Values estimated by a neural network for real and hypothetical materials:

Compound; Method; Remark; Electron barrier from the first layer into the second [eV]
CdS0.8125Se0.1875/Zn0.4375Cd0.4375Mg0.125Se interface (substrate: Zn0.625Cd0.375Se(001)); ML-HSE06 + spin-orbit coupling; this method failed a lab check; 0.4